Estimated by a model fitted to DFT

[surrogate r²SCAN] germanium, Si hopping between interstitial positions, q = +2: migration barrier = 1.03 eV
[ML-estimated HSE06] monoclinic zirconia, Li-Li pair (Li(i)–Li(i)) (remark: shallow levels aren't counted): (2+/0) CTL above the VBM = 4.78 eV
[ML-estimated HSE06] hexagonal lanthanum oxide, Ba-Ti pair (BaLa–TiLa): binding energy Eb for Ba(La) (q = -1) + Ti(La) (q = +1) -> (Ba(La)-Ti(La)) (q = 0) (energy cost of separating the pair) = 0.42 eV
[ML-estimated HSE06] monoclinic HfO2 (space group P21/c), F on O's site next to La on Hf's site (remark: shallow levels aren't counted): (0/2-) CTL above the VBM = 5.6 eV
[estimated HSE06] InGaZnO4 (space group P2/m), Ag on Ga's site next to S on O's site, an ordered alloy (remark: shallow levels aren't counted): (2+/0) CTL below the CBM = 1.53 eV
[estimated HSE06] C (space group Fd-3m), Sn on C's site next to interstitial Cu (remark: shallow levels aren't counted): (+/0) CTL above the VBM = 3.4 eV
[surrogate r²SCAN] bixbyite indium oxide (space group Ia-3, no. 206), vacancy-assisted diffusion of substitutional Sr on In sites, q = -4: migration barrier = 2.3 eV
[ML-r²SCAN] zinc-blende ZnS (space group F-43m, no. 216), Sr hopping between interstitial positions, q = +2: migration barrier = 1.25 eV
[surrogate HSE06] rutile germanium dioxide, As-K pair (AsO–KGe): binding energy Eb for As(O) (q = +3) + K(Ge) (q = 0) -> (As(O)-K(Ge)) (q = +3) (energy cost of separating the pair) = 5.55 eV
[ML-estimated HSE06] sinoite (disilicon dinitride oxide), Y-Cr pair (Y(Si)–Cr(i)): binding energy Eb for Y(Si) (q = 0) + Cr(i) (q = +2) -> (Y(Si)-Cr(i)) (q = +2) (energy cost of separating the pair) = 1.04 eV
[estimated HSE06] zinc-blende SiGe (space group F-43m, no. 216), Pd-vacancy pair (PdSi–VSi), ordered alloy structure: binding energy Eb for Pd(Si) (q = -1) + V(Si) (q = -1) -> (Pd(Si)-V(Si)) (q = -2) (energy cost of separating the pair) = 0.43 eV
[estimated HSE06] alpha-quartz silica (space group P3221, no. 154), Sn-vacancy pair (SnSi–VSi): binding energy Eb for Sn(Si) (q = 0) + V(Si) (q = -1) -> (Sn(Si)-V(Si)) (q = -1) (energy cost of separating the pair) = 2.68 eV
[ML-predicted HSE06] 4H-SiC (space group P63mc), Cl on Si's site next to Sc on C's site: binding energy Eb for EF at midgap (energy cost of separating the pair) = 2.88 eV
[surrogate HSE06] HZO (space group Pc, no. 7), As-Ga pair (AsO–GaHf), ordered alloy structure: binding energy Eb for As(O) (q = +3) + Ga(Hf) (q = -1) -> (As(O)-Ga(Hf)) (q = +2) (energy cost of separating the pair) = 2.22 eV
[ML-HSE06] silicon, Re-Si pair (Re(Si)–Si(i)): binding energy Eb for Re(Si) (q = +1) + Si(i) (q = 0) -> (Re(Si)-Si(i)) (q = +1) (energy cost of separating the pair) = 2.23 eV
[estimated r²SCAN] rock-salt titanium carbide (space group Fm-3m, no. 225), vacancy-assisted diffusion of substitutional Cd on Ti sites: migration barrier = 4.82 eV